Estimated by a model fitted to DFT

film of rhombohedral Bi (0001) on tetragonal CuAl2 (101); ML-estimated r2SCAN+rVV10; work of separation 0.8 J m⁻²
film of orthorhombic BaB2Se6 (001) on tetragonal CuAlSe2 (110); ML-estimated r2SCAN+rVV10; work of separation 0.3 J m⁻²